Surrogate-model predictions

{"formula": "TaSi2 (0001) (P6_422)/VTc (110) (Pm-3m) stack", "xc": "estimated r2SCAN+rVV10", "work of separation [J/m²]": 5.14}
{"formula": "Sc3InN (100) (Pm-3m)/Cr2O3 (10-11) (R-3c) stack", "xc": "estimated r2SCAN+rVV10", "remark": "this method failed a lab check: work of separation", "work of separation [J/m²]": 3.82}